Properties predicted by machine learning for real and hypothetical materials (not simulated directly):

Calculations on tetragonal Ag2Pd9Te in P4/mmm, No. 123 with ML-r2SCAN yield an ε_2^inter(1.5 eV) of 28.2.
With ML-r²SCAN+U, we obtain for CoSb2O6 in P42/mnm an average speed of sound of 4.34 km/s.
With ML-r2SCAN, we obtain for Y3MgGaTe7 in P63 a (e_31,f²/ε)_max of 0.83 GPa.
With ML-r2SCAN, we obtain for trigonal Tm3Al2Cu2P4 in P-3m1, No. 164 a T_D of 376 K.
With ML-r²SCAN+rVV10, we obtain for monoclinic K2LaCeTe4 in P2/m, No. 10 an energy separation to the next valence band of the same spin of 0.756 eV.
With ML-r2SCAN, we obtain for La2RhGa5 in Cmcm a Pugh's ductility index (B/G) of 1.95.
Calculations on orthorhombic TaNb5W6 in Immm, No. 71 with ML-r2SCAN yield an ε_2^inter(1.5 eV) of 21.0.
Calculations on Ba2Ti2MoWO12 in P21 (at 300 K) with ML-r2SCAN yield a phonon thermal diffusivity of 0.65 mm²/s.
With ML-r2SCAN, we obtain for Sc2Au3Zn in Cmmm an elastic stiffness C66 of 26.8 GPa.
With ML-r²SCAN+rVV10, we obtain for tetragonal BaY2S4 in P-4m2, No. 115 a DOS effective mass m*_DOS (holes) of 2.17 mₑ.
With ML-r2SCAN, we obtain for tetragonal Ba3PtSn3 in I-4, No. 82 a predicted E_gap with SO coupling of 0.00 eV.
With ML-r²SCAN+U, we obtain for monoclinic BaSrTiF6 in P2_1/m, No. 11 (at T = 300 K) a heat-capacity-weighted anharmonic linewidth-to-frequency ratio in percent of 5.68.